# Predictions of a model fitted to DFT for known or invented materials

According to ML-r2SCAN, CsErZnTe₃ (No. 63) (at T = 300 K) has a κ_lat without phonon-isotope scattering of 1.0 W/(m·K).